A fitted model's guesses for real and hypothetical materials

When InHfZrOx glass (In:Hf:Zr = 86:8:6) is calculated with ML-r²SCAN+rVV10 (remark: a learned potential made the glass), the elastic modulus (E) is 112 GPa. We ran ML-r²SCAN+rVV10 on Zr–Sb–Te–Se glass (16 at.% Zr, 15 at.% Sb, 19 at.% Te and 50 at.% Se) (remark: a learned potential made the glass) and found that its elastic modulus (E) is 26 GPa. We ran ML-r²SCAN+rVV10 on SiBAlOx glass (Si:B:Al = 46:34:20) (remark: a learned potential made the glass) and found that its elastic modulus (E) is 55 GPa. When Zr–Te glass (27 at.% Zr and 73 at.% Te) is calculated with ML-r²SCAN+rVV10 (remark: a learned potential made the glass), the elastic modulus (E) is 27 GPa. When SnZnGeOx glass (Sn:Zn:Ge = 65:25:10) is calculated with ML-r²SCAN+rVV10 (remark: a learned potential made the glass), the elastic modulus (E) is 117 GPa. We ran ML-r²SCAN+rVV10 on amorphous Ti49Bi26Al17Fe8 oxide (remark: a learned potential made the glass) and found that its elastic modulus (E) is 96 GPa. When Co–Ta–B glass (72 at.% Co, 8 at.% Ta and 20 at.% B) is calculated with ML-DFT-r2SCAN (remark: a learned potential made the glass; the modulus is about 15% above a fully relaxed glass's), the elastic modulus (E) is 187 GPa. We ran ML-r²SCAN+rVV10 on TaLaOx glass (Ta:La = 82:18) (remark: a learned potential made the glass) and found that its elastic modulus (E) is 86 GPa. We ran ML-r²SCAN+rVV10 on amorphous Sn83Ge11S6 oxide (remark: a learned potential made the glass) and found that its elastic modulus (E) is 112 GPa. We ran ML-r²SCAN+rVV10 on amorphous Nb58Si25H17 at 2.766 g/cm³ (remark: a learned potential made the glass) and found that its elastic modulus (E) is 221 GPa. We ran ML-r²SCAN+rVV10 on amorphous Si46Al44La10 oxynitride with 21% N (remark: a learned potential made the glass) and found that its elastic modulus (E) is 123 GPa. When amorphous Hf46Zr33Ta21 oxide is calculated with ML-r²SCAN+rVV10 (remark: a learned potential made the glass), the elastic modulus (E) is 134 GPa. When amorphous Se44Ta29Ti27 oxide is calculated with ML-r²SCAN+rVV10 (remark: a learned potential made the glass), the elastic modulus (E) is 66 GPa. When Ga–P–Te glass (26 at.% Ga, 4 at.% P and 70 at.% Te) is calculated with ML-r²SCAN+rVV10 (remark: a learned potential made the glass), the elastic modulus (E) is 24 GPa. When GaZrOx glass (Ga:Zr = 66:34) is calculated with ML-r²SCAN+rVV10 (remark: a learned potential made the glass), the elastic modulus (E) is 121 GPa. We ran ML-r²SCAN+rVV10 on Si-B-O-N glass (cation ratio Si:B = 74:26, N/(N+O) = 0.23) (remark: a learned potential made the glass) and found that its elastic modulus (E) is 81 GPa.